Within ML-r²SCAN+D3, GaGeTeSe glass (atomic ratio Ga:Ge:Te:Se = 13:28:39:20) (remark: a learned potential made the glass) is found to have a formation energy per atom (ΔEf) of -0.14 eV per atom. Within ML-r²SCAN+rVV10, a film of GeO2 (100) [P42/mnm] on BaSnO3 (110) [Pm-3m], lattice match 2 (remark: this method failed a lab check) is found to have a work of separation (WoS) of 1.70 J/m2. Within ML-r²SCAN+rVV10, Bi3AsSe3 (P4/nmm) is found to have an electron band mass of 0.152 m0. tetragonal NbHg2GaSe4 (I-42m, no. 121) (temperature: 300) was studied in ML-DFT-r2SCAN, where its lattice contribution to the thermal conductivity at 300 K (directional average, single isotope per element, r2SCAN + BTE) equals 0.55 W/(m K). N_{O} in triclinic C4H8Li2O8 (P-1, no. 2) was studied in ML-r²SCAN+rVV10 with HSE06 band edges (remark: further charges may be stable), where its E(0/+1) - E_VBM equals 2.37 eV. Within an ML model of an optimally tuned hybrid with spin-orbit coupling, tetragonal K2Mg6SnHg5Se14 (P4/mnc, no. 128) is found to have an estimated VBM–CBM gap of 2.19 eV. Within ML-r²SCAN+rVV10, the (011) surface of YPS4 (P-1) (from the bulk band edges) is found to have an ionization potential (IP) of 6.66 eV. Within ML-r²SCAN+rVV10, Ni (111) on CrB-type TaB (101) (remark: this method failed a lab check) is found to have an interfacial cleavage energy of 4.55 J/m2. TiDyAu (P4/nmm) was studied in ML-DFT-r2SCAN (remark: 4f levels left out), where its estimated VBM–CBM gap equals 0.00 eV. Within ML-r²SCAN+rVV10, amorphous Zr48Al41Fe11 oxide (remark: a learned potential made the glass) is found to have a volumetric mass density of 4.65 g cm⁻³. Within ML-r²SCAN+rVV10, orthorhombic Y3GaS6 (Cmc21, no. 36) is found to have a lattice contribution to the thermal conductivity at 300 K (directional average, single isotope per element, r2SCAN + BTE) of 3.7 W/(m K). A dilute Hf solute in cubic tellurium (Te) (Fm-3m, no. 225) was studied in ML-DFT-r2SCAN, where its solution energy E_sol (elemental solute reference) equals -2.11 eV. amorphous Pa0.6N0.4O2.1 on GaN was studied in ML-r²SCAN with hybrid band edges (remark: a learned potential made the glass; this method failed a lab check), where its conduction band discontinuity ΔEc (positive if higher in Pa0.6N0.4O2.1) equals 1.12 eV. The (01-12) surface of MnZr(BO3)2 (R-3) (from the bulk band edges) was studied in ML-r²SCAN+U, where its ionization potential (IP) equals 7.18 eV. Within ML-r²SCAN+U, Ca and Co on each other's sites in triclinic Ca3Mn16Co6Te2O46 (P1, no. 1) (charge: 0) is found to have a ΔE for site exchange of a nearby atom pair of 1.34 eV. V_{La}⁰ in monoclinic potassium lanthanum sulfide (KLaS2) (C2/c, no. 15) (under lanthanum-rich conditions) was studied in ML-DFT-r2SCAN, where its formation enthalpy equals 9.85 eV.